Estimates, from a fitted model

# ML-estimated refraction index; ML-estimated atomic volume [Å³]; ML-estimated band gap [electron volts]; ML-estimated thermal conductivity [W/(m K)]; ML-estimated bulk modulus K [GPa]
NaErBr4: 1.76 32.0 5.13 0.81 16.1
MnSbO₂Br: 2.17 18.79 2.77 1.54 42.7
EuSc₄Te₇: 3.59 29.7 0.61 1.13 45.5
Cd2Na2O12Se3: 1.69 13.82 4.21 2.20 46.9
Na₂NiP₂O₇ (C2/c, no. 15): 1.58 11.86 4.60 2.97 60
(NH4)2PbCl6: 1.78 15.38 3.85 0.75 16.4
Al2Mo3O12: 1.80 14.82 3.96 4.64 38.0
Cu₂SnCl₄: 2.18 23.1 2.61 0.55 25.4
NaCa₂GeSi₂O₈F: 1.62 12.56 6.32 1.53 90
LaCrN3 (Pnma): 3.92 12.08 0.87 7.3 170
Zn₂SO₅: 1.68 12.30 5.47 2.44 60
Ag2CoGa0.94Tl0.06F7: 1.58 13.21 3.68 1.22 71
Ni₃Te₃W₂O₁₈: 2.14 11.11 3.02 4.83 157
CsTcF₈: 1.56 16.42 2.85 0.97 12.9
Pb₀.₅₈₉Cd₀.₂₃₃₆Mg₀.₀₅₈₄Sr₀.₁₁₉F₂: 1.70 15.35 5.37 0.68 62
Hf3Mg7I2O12: 1.93 13.94 4.67 3.46 103
K2NaTeCl6: 1.70 28.7 2.53 0.63 16.8
Sr₃Fe₃SnH₃F₁₁: 1.59 13.60 2.85 1.21 56
MgNa₆W₄O₁₆ (P2₁/c, no. 14): 1.76 13.72 4.41 1.71 55
Sc₂GaPN₄: 2.53 11.69 2.67 7.8 156
(NH₄)₂PdGa₄: 2.06 11.96 3.30 2.84 24.9
LiAlTe₂Pd₃Se₆: 3.81 23.1 0.93 1.35 39.8
Eu₀.₉₄Sr₀.₀₆O: 2.12 17.22 1.17 2.21 106
Sr₀.₁₀₃₂Cd₀.₅₄₁Sn₀.₀₂₅₈Pb₀.₃₃F₂: 1.65 14.62 5.90 0.92 75